Formula & Symmetry & System & Functional & Result \\
\hline
CuCs$_2$GeTe$_4$ & #2 & temperature: 300 & ML-r2SCAN+rVV10 & mean lattice thermal conductivity with one isotope of each element at 300 K by the Boltzmann equation in r2SCAN 0.3 W/(m K) \\
RuPtYBa$_3$O$_9$ & #12 & calculated at 300 K & ML-r²SCAN & isotopically pure lattice thermal conductivity 1.9 W/(m K) \\
ordered Sr$_3$Sn$_3$BiSb$_2$As$_{0.5}$P$_{0.5}$ & #2 & - & ML-r2SCAN+rVV10 & mean lattice thermal conductivity with one isotope of each element at 300 K by the Boltzmann equation in r2SCAN 0.7 W/(m K) \\
SnCu$_4$ZnLa$_2$S$_{10}$ & #12 & temperature: 300 & ML-r2SCAN+rVV10 & mean lattice thermal conductivity with one isotope of each element at 300 K by the Boltzmann equation in r2SCAN 1.2 W/(m K) \\
CuSc$_2$P$_4$O$_{14}$ & #2 & calculated at 300 K & ML-r²SCAN & isotopically pure lattice thermal conductivity 4 W/(m K) \\
ordered Cs$_{0.25}$Na$_{0.75}$InTe$_2$ & #124 & temperature: 300 & ML-r2SCAN+rVV10 & mean lattice thermal conductivity with one isotope of each element at 300 K by the Boltzmann equation in r2SCAN 0.6 W/(m K) \\
Hg$_2$Cu$_6$BeS$_9$ & #9 & - & ML-r²SCAN & mean lattice thermal conductivity with one isotope of each element at 300 K by the Boltzmann equation in r2SCAN 1.5 W/(m K) \\
ZnBe$_2$Na$_3$P$_3$ & #3 & temperature: 300 & ML-r²SCAN & mean lattice thermal conductivity with one isotope of each element at 300 K by the Boltzmann equation in r2SCAN 3.2 W/(m K) \\
MgAl2SiC3 & Pmmn & temperature: 300 & ML-r2SCAN+rVV10 & mean lattice thermal conductivity with one isotope of each element at 300 K by the Boltzmann equation in r2SCAN 21 W/(m K) \\
CoAc$_3$Sb$_4$S$_{10}$ & #148 & temperature: 300 & ML-r2SCAN+rVV10 & mean lattice thermal conductivity with one isotope of each element at 300 K by the Boltzmann equation in r2SCAN 0.6 W/(m K) \\
Y$_4$Na$_5$Si$_4$O$_{16}$F & #82 & calculated at 300 K & ML-r²SCAN & isotopically pure lattice thermal conductivity 1.8 W/(m K) \\
CaMgO2 & Cmcm & at 300 K & ML-r²SCAN & isotopically pure lattice thermal conductivity 13 W/(m K) \\
TeFeSbO$_6$ & #149 & calculated at 300 K & ML-r2SCAN+U & isotopically pure lattice thermal conductivity 8 W/(m K) \\
ordered CaCdTe$_{0.5}$Se$_{1.5}$ & #1 & temperature: 300 & ML-r2SCAN+rVV10 & mean lattice thermal conductivity with one isotope of each element at 300 K by the Boltzmann equation in r2SCAN 1.3 W/(m K) \\
GeTe$_7$Se$_8$O$_{32}$ & #1 & temperature: 300 & ML-r²SCAN & mean lattice thermal conductivity with one isotope of each element at 300 K by the Boltzmann equation in r2SCAN 1.3 W/(m K) \\
AlSi$_3$N$_5$ & #173 & calculated at 300 K & ML-r²SCAN & isotopically pure lattice thermal conductivity 73 W/(m K) \\
Cs3CNO5 & Pmn21 & - & ML-r²SCAN & mean lattice thermal conductivity with one isotope of each element at 300 K by the Boltzmann equation in r2SCAN 0.5 W/(m K) \\
BeCd$_4$Te$_5$ & #82 & - & ML-r2SCAN+rVV10 & mean lattice thermal conductivity with one isotope of each element at 300 K by the Boltzmann equation in r2SCAN 4 W/(m K) \\
BiYOSe$_2$ & #129 & calculated at 300 K & ML-r²SCAN & isotopically pure lattice thermal conductivity 3 W/(m K) \\
La10Ta7AgO34 & C2/m & at 300 K & ML-r²SCAN & isotopically pure lattice thermal conductivity 3.1 W/(m K) \\
KHoMgTe3 & Cmcm & - & ML-r2SCAN+rVV10 & mean lattice thermal conductivity with one isotope of each element at 300 K by the Boltzmann equation in r2SCAN 1.1 W/(m K) \\
TaMnRhAl & F-43m & at 300 K & ML-r²SCAN & isotopically pure lattice thermal conductivity 29 W/(m K) \\
MgSi$_2$SnSbAs$_3$ & #14 & calculated at 300 K & ML-r2SCAN+rVV10 & isotopically pure lattice thermal conductivity 6 W/(m K) \\
AuZnAgSiS$_4$ & #82 & calculated at 300 K & ML-r2SCAN+rVV10 & isotopically pure lattice thermal conductivity 0.5 W/(m K) \\